Predictions of a model fitted to DFT for real and hypothetical materials (not calculations).

ML-r²SCAN run on La3Sc5HfO14 (P321), at 300 K finished: median speed (heat carriers) = 2.85 km/s
ML-r²SCAN run on Sr2Si2As3P (C2), at 300 K finished: median speed (heat carriers) = 2.10 km/s
ML-r2SCAN+rVV10 run on CdGa4As4S (R3m), at 300 K finished: median speed (heat carriers) = 2.28 km/s
ML-r²SCAN run on AgCuBi2O4 (P-6m2), at 300 K finished: median speed (heat carriers) = 1.92 km/s
ML-r2SCAN+U run on Y2CrVO8 (F222), at 300 K finished: median speed (heat carriers) = 3.34 km/s
ML-r2SCAN+rVV10 run on Ca4SrS5 (Immm), at 300 K finished: median speed (heat carriers) = 3.06 km/s
ML-r2SCAN+rVV10 run on RbPrS2 (R-3m), at 300 K finished: median speed (heat carriers) = 2.08 km/s
ML-r²SCAN run on SrCo2(P2O7)2 (P-1), at 300 K finished: median speed (heat carriers) = 2.69 km/s
ML-r²SCAN run on LaOS (Cmce), at 300 K finished: median speed (heat carriers) = 2.75 km/s
ML-r2SCAN+rVV10 run on NaSnAsSe5 (Pbam), at 300 K finished: median speed (heat carriers) = 1.33 km/s
ML-r2SCAN+U run on CdFeIrO6 (P-31c), at 300 K finished: median speed (heat carriers) = 2.48 km/s
ML-r²SCAN run on CuGeTeO6 (F-43m), at 300 K finished: median speed (heat carriers) = 3.37 km/s
ML-r2SCAN+U run on Y2FeAsO7 (Imma), at 300 K finished: median speed (heat carriers) = 3.84 km/s
ML-r2SCAN+rVV10 run on Rb13Sn4As4Br36 (Amm2), at 300 K finished: median speed (heat carriers) = 1.151 km/s
ML-r2SCAN+rVV10 run on HgMg4Te5 (R3m), at 300 K finished: median speed (heat carriers) = 1.55 km/s
ML-r2SCAN+rVV10 run on GeP2S6 (R3), at 300 K finished: median speed (heat carriers) = 3.12 km/s
ML-r2SCAN+U run on Li2CoGeO4 (Pmn21), at 300 K finished: median speed (heat carriers) = 3.16 km/s
ML-r2SCAN+rVV10 run on HgZn4Te5 (R3m), at 300 K finished: median speed (heat carriers) = 1.59 km/s
ML-r²SCAN run on Ac2Pt2O7 (Fd-3m), at 300 K finished: median speed (heat carriers) = 2.49 km/s
ML-r2SCAN+rVV10 run on CaAl5CuSb2Se12 (Fmm2), at 300 K finished: median speed (heat carriers) = 1.64 km/s
ML-r²SCAN run on MgSO4 (Pnma), at 300 K finished: median speed (heat carriers) = 3.37 km/s
ML-r²SCAN run on HfV2MoO10 (Pmn21), at 300 K finished: median speed (heat carriers) = 2.03 km/s
ML-r²SCAN run on Nb2Ir2InTl (P1), at 300 K finished: median speed (heat carriers) = 1.99 km/s
ML-r2SCAN+rVV10 run on ScInTeSe (R3m), at 300 K finished: median speed (heat carriers) = 1.58 km/s
ML-r²SCAN run on NaTlCuClO6 (C2), at 300 K finished: median speed (heat carriers) = 1.77 km/s
ML-r2SCAN+rVV10 run on UH2Se4 (P-1), at 300 K finished: median speed (heat carriers) = 1.49 km/s
ML-r2SCAN+U run on farringtonite-type MgCo2(PO4)2, at 300 K finished: median speed (heat carriers) = 3.11 km/s
ML-r2SCAN+U run on CuSi2O5 (Pnma), at 300 K finished: median speed (heat carriers) = 2.95 km/s
ML-r²SCAN run on sodium gallate (R-3m), at 300 K finished: median speed (heat carriers) = 4.01 km/s
ML-r2SCAN+rVV10 run on CrPoAt (Pnnm), at 300 K finished: median speed (heat carriers) = 1.25 km/s
ML-r²SCAN run on Cs2NaLiTh2O6 (P21/m), at 300 K finished: median speed (heat carriers) = 1.89 km/s
ML-r2SCAN+rVV10 run on SrAl2As2 (P63/mmc), at 300 K finished: median speed (heat carriers) = 2.51 km/s